Machine-learning estimates, not calculations

According to surrogate HSE06, Mn on Hf's site next to Sn on Hf's site in monoclinic HfO2 in P21/c (remark: shallow levels aren't counted) has a transition level ε(0/−) measured from the VBM of 1.87 eV.